Surrogate-model predictions

diamond-cubic carbon, interstitial Ti diffusion, q = +1
functional: ML-estimated DFT-r2SCAN
migration barrier: 1.93 eV

AlAs (aluminum arsenide), Cd(Al)-B(Al)
functional: ML-DFT-HSE06
binding energy (positive if they attract) (B_Al(0) + Cd_Al(-1) → B_Al–Cd_Al(-1)): 0.13 eV

α-Al2O3 in R-3c, Mg on Al's site next to interstitial Li
functional: surrogate DFT-HSE06
remark: shallow levels aren't counted
transition level above valence band (+2/+1): 0.06 eV

HfZrO4 in Pc, In on Zr's site next to Re on Hf's site, an ordered alloy
functional: ML-predicted DFT-HSE06
binding energy (positive if they attract) (In_Zr(-1) + Re_Hf(+1) → In_Zr–Re_Hf(0)): 0.24 eV

β-Si3N4 in P63/m, In on Si's site next to P on Si's site
functional: ML-DFT-HSE06
remark: shallow levels aren't counted
transition level above valence band (0/-2): 4.48 eV

rhombohedral LaAlO3 in R-3c, B on Al's site next to interstitial Cl
functional: ML-DFT-HSE06
binding energy (positive if they attract) (B_Al(+1) + Cl_i(+2) → B_Al–Cl_i(+3)): 1.16 eV

zinc-blende InP in F-43m, Mo on In's site next to interstitial C
functional: estimated DFT-HSE06
remark: shallow levels aren't counted
transition level above valence band (+2/+1): 0.29 eV

alpha-quartz germanium dioxide in P3_121, F(O)-Cl(O)
functional: ML-estimated DFT-HSE06
binding energy (positive if they attract) (Cl_O(+1) + F_O(-1) → Cl_O–F_O(0)): 1.53 eV

cubic boron arsenide, Be(i)-F(As)
functional: ML-DFT-HSE06
remark: shallow levels aren't counted
transition level below conduction band (0/-1): 0.48 eV

InGaAs2 in P-4m2, Mo migration by the interstitial mechanism, ordered zinc-blende, charge +1
functional: surrogate DFT-r2SCAN
migration barrier: 0.66 eV

Si (silicon), Mo(Si)-As(Si)
functional: ML-predicted DFT-HSE06
remark: shallow levels aren't counted
transition level below conduction band (+2/+1): 0.98 eV

cubic scandium oxide in Ia-3, In(Sc)-F(O)
functional: surrogate DFT-HSE06
remark: shallow levels aren't counted
transition level above valence band (+1/-1): 4.8 eV